Machine-learning estimates for materials that may not exist (not calculations):

Task: estimate the ML-r²SCAN result for Fe3Zn3Ge4 (Im-3m).
Answer: shear modulus 48 GPa

Q: What does ML-r²SCAN give for a neutral Bi vacancy in GePdBi (P-6m2) (Bi-rich)?
A: The defect formation energy is 0.8 eV.

Q: What does ML-r²SCAN give for IrPd4Pt4 (I4/mmm)?
A: The plasma frequency is 6.1 eV.

Task: estimate the ML-r2SCAN with HSE06 band edges result for the YGe/F-terminated diamond(111) interface (remark: this method failed a lab check).
Answer: electron barrier 0.6 eV

Q: What does ML-r²SCAN give for non-crystalline Al/Sr-doped SiO2 (11 cation % Al and 5 cation % Sr) (remark: a learned potential made the glass)?
A: The predicted gap with tail states is 4.8 eV.

Task: estimate the ML model of the study of adsorption in HSE06+D4 (starting from r2SCAN+rVV10's structures) result for a SnIn2(10-10) slab (P63/mmc).
Answer: adsorption energy of CO by HSE06+D4 -0.1 eV

Q: What does ML-HSE06 give for P_{O} in MgSn2O5 (Cmcm) (remark: further charges may be stable)?
A: The transition level above valence band (0/-1) is 2.9 eV.

Task: estimate the ML-r²SCAN result for Tl in Cu at 400 K.
Answer: free energy of segregation to grain boundaries -0.8 eV

Q: What does ML-r²SCAN give for a CrIr(100) slab (Pmma)?
A: The surface energy is 2.4 J/m².

Q: What does ML-r²SCAN give for a neutral Hf vacancy in BaCoHf (Pnma) (Hf-rich)?
A: The defect formation energy is 2.0 eV.

Task: estimate the ML-r2SCAN+rVV10 result for NiSiTeS2 (C2/m) (at 300 K).
Answer: isotopically pure lattice thermal conductivity 7 W/(m K)

Q: What does ML-r²SCAN give for the (40-1) surface of La4MnZn (C2/m)?
A: The work function is 2.9 eV.

Task: estimate the ML-r2SCAN+rVV10 result for GdNb2Te4 (Pnma).
Answer: bulk modulus 72 GPa

Q: What does ML-r2SCAN+rVV10 with HSE06 band edges give for monolayer GaSe in contact with Ag(100) (remark: this method failed a lab check)?
A: The electron barrier is 0.6 eV.

Task: estimate the ML-r2SCAN with HSE06's shift result for non-crystalline Al-Zn-O (cation ratio Al:Zn = 58:42) (remark: a learned potential made the glass; this method failed a lab check).
Answer: predicted Tauc gap 3.8 eV

Q: What does ML-r²SCAN give for ZnNiSi2 (Cmcm)?
A: The predicted band gap is 0.0 eV.

Task: estimate the ML-HSE06 result for AlCrAg2Pt2O8 (Imma).
Answer: predicted band gap 2.3 eV

Q: What does ML-r2SCAN with HSE06 band edges give for Nb_{W} in La2WO6 (P212121) (remark: further charges may be stable)?
A: The transition level above valence band (0/-1) is 1.1 eV.

Task: estimate the ML-HSE06 with spin–orbit coupling result for the Si1−xGex (x = 0.125)/Si1−xGex (x = 0.71875) interface, pseudomorphic on Ge(001) (remark: this method failed a lab check).
Answer: electron barrier from the first layer into the second 0.6 eV

Task: estimate the ML-r²SCAN result for potassium yttrium tungstate (KYW2O8) (C2/c) (temperature: 300 K).
Answer: isotopically pure lattice thermal conductivity 2.8 W/(m K)

Q: What does ML-r²SCAN give for a Mg5PdPt4(310) slab (P4/m)?
A: The surface energy is 1.5 J/m².

Q: What does ML-r²SCAN give for crystalline NbAlN2 in contact with a-HfO2 (remark: a learned potential made the glass; this method failed a lab check)?
A: The effective work function is 3.9 eV.

Q: What does ML-r2SCAN+rVV10 with HSE06 band edges give for K(110) on NaCl(001) (rock salt structure)?
A: The electron barrier is 0.9 eV.

Task: estimate the ML-r²SCAN result for Ca6GeTe4S4 (I-4).
Answer: mean electron mass 0.8 electron masses